Approximate values: calculated results with some random noise added.

If you need the metastable transition level ε(-1/-2) measured from the VBM for the Ge-H pair ($\mathrm{Ge_{La}}$–$\mathrm{H_{i}}$) in hexagonal La$_{2}$O$_{3}$ (P$\bar{3}$m1, no. 164) (remark: the host may rearrange around Ge_La–H_i(-2)), approximate r²SCAN gives about 2.19 eV.
Note on P_Ge or P_Si at the Si$_{0.5}$Ge$_{0.5}$/Si(110) interface (2D concentration of 0.6×10¹⁴ atoms per cm²) (remark: the alloy is an ordered stand-in): E(solute at interface) − E(solute in bulk Si$_{0.5}$Ge$_{0.5}$) with approximate r²SCAN is about 0.00 eV.
Within approximate r²SCAN, the ΔG$_{seg}$ (bulk → GB) for Sb solute in Al at 400 K comes to -0.60 eV.
We report the approximate r2SCAN+rVV10 W$_{sep}$ for a film of Cmcm VB(001) on P6$_{3}$/mmc Ti$_{2}$AlC(0001) as 4.70 J/m².
